ML-r2SCAN and r2SCAN+rVV10 predicts that K2CdAu(SH)S3 [P-1] has a total (electronic + ionic) dielectric constant of 7.
ML-r2SCAN+rVV10 gives Nb2Mo3O14 [Cm] a predicted electronic band gap of 2.1 eV.
ML-r2SCAN+rVV10 with HSE06 band edges predicts that the KF(100) [Fm-3m]/Te3SeO8(001) [P-1] interface has a valence band offset E_v(KF) − E_v(Te3SeO8) of -1.4 eV.
ML-HSE06 gives Ti6WO15 [P21/m] a predicted electronic band gap of 3.2 eV.
an ML model of the study of adsorption in HSE06+D4 (starting from r2SCAN's structures) predicts that the (01-13) facet of Fe4CoSi [P3m1] has an E_ads(H) from HSE06+D4 of -0.9 eV.
ML-r2SCAN predicts that NiPtAuZn [Pmmm] has a plasma energy ħω_p of 5.2 eV.
ML-HSE06 predicts that AlPd14Te [Amm2] has a predicted electronic band gap of 0.0 eV.
ML-r2SCAN predicts that Al19Fe12W4 [Pbcm] has a bulk modulus B of 140 GPa.
ML-r2SCAN with HSE06 band edges gives the PdTe/AlGaSb2(110) metal-semiconductor junction (remark: this method failed a lab check) an n-type SBH of 0.6 eV.
ML-HSE06+SOC predicts that GaAs1−xPx (x = 0.0625)/Al0.875Ga0.125As0.8125P0.1875, coherently strained to (001)-oriented GaAs (remark: this method failed a lab check) has a conduction band offset E_c(Al0.875Ga0.125As0.8125P0.1875) − E_c(GaAs0.9375P0.0625) of 0.0 eV.
ML-r2SCAN+rVV10 gives C14H12ClNO3S [P-1] an effective mass of electrons of 8 m_0.
ML-r2SCAN predicts that SrLa2Al18Zn2Au3 [F-43m] has a predicted electronic band gap of 0.0 eV.
ML-r2SCAN+rVV10 predicts that Fm-3m KCl(110) on Cmcm BaCu4S3(011) (remark: this method failed a lab check) has a separation work of 0.5 J/m^2.
ML-r2SCAN+U gives the (100) facet of LiCr(TeO3)2 [I-42d] an E_vac − E_VBM of 5.6 eV.
ML-r2SCAN with HSE06 band edges predicts that Al on Zn's site in ZnTiO3 [R3c] (in the growth that favours it most) (remark: further charges may be stable) has a defect formation energy E^f for a mid-gap Fermi level of -0.7 eV.
ML-r2SCAN gives TaCr2GaSi3As2 [Fdd2] a plasma energy ħω_p of 1.9 eV.
ML-DD-RSH-CAM with spin-orbit coupling gives KRbTaClO7 [Imma] a predicted electronic band gap of 7.7 eV.
ML-r2SCAN+rVV10 predicts that KBa2BiBr2 [P4/mmm] has a rigidity modulus of 12 GPa.
ML-r2SCAN gives a-SiO2/a-HfO2 (oxide layer: 75% Sc + 25% Sr) (remark: a learned potential made the glass; this method failed a lab check; the HfO2 is largely crystalline) a V_t shift of -0.45 V.
ML-HSE06+SOC gives InxGa1−xAs (x = 0.125)/Al0.875Ga0.125As0.5625P0.4375, coherently strained to (001)-oriented AlP (remark: this method failed a lab check) a valence band offset E_v(In0.125Ga0.875As) − E_v(Al0.875Ga0.125As0.5625P0.4375) of 0.9 eV.
ML-r2SCAN+rVV10 predicts that a two-layer Ti2AsTe2 slab (remark: this method failed a lab check) has an interfacial work of separation of 0.37 J/m^2.
ML-r2SCAN gives Gd3Fe2Si2As [Cmcm] a predicted electronic band gap of 0.0 eV.
ML-r2SCAN predicts that HfMnRuRh [P4] has a bulk modulus B of 193 GPa.
ML-r2SCAN with HSE06 band edges predicts that Mn on the In site (Mn_In) in corundum-type In2S3 (remark: further charges may be stable) has an ε(+/0) − E_v of 0.7 eV.